These calculated values have been blurred a little, so none is exact

approximate HSE06 predicts that the nearest-neighbour pair of a vacancy on the N sublattice and the Mg_Si substitutional defect in β-Si3N4 has a +1/-1 ionization level above the VBM of 1.58 eV.